hexagonal Sb3Rh2AuSi3 [P-62m] | ML-DFT-r2SCAN | lowest plasma frequency 3.16 eV
rhombohedral TiAl2NiSe6 [R3] | ML-r²SCAN+U | largest atomic moment 1.55 μB
hexagonal Ti3La5Sb [P6_3/mcm] | ML-DFT-r2SCAN | cohesive energy with spin-orbit coupling 4.15 eV/atom
rhombohedral RhCa3O6 [R-3], at 300 K | ML-DFT-r2SCAN | lattice thermal diffusivity 3.09 mm²/s
triclinic CoIn2FeO6 [P1] | ML-r²SCAN+U | distance to the next conduction band of its spin 0.09 eV
monoclinic CoEr2Ge2 [C2/m] | ML-DFT-r2SCAN | states at Fermi level 0.446 per eV per atom
tetragonal Lu2La2BaO7 [P4_2/mnm], at 300 K | ML-DFT-r2SCAN | lattice thermal diffusivity 1.13 mm²/s
Ca2PdRh3Al4 [P-4m2] | ML-DFT-r2SCAN | sunlight absorbed by an opaque piece 33.3 %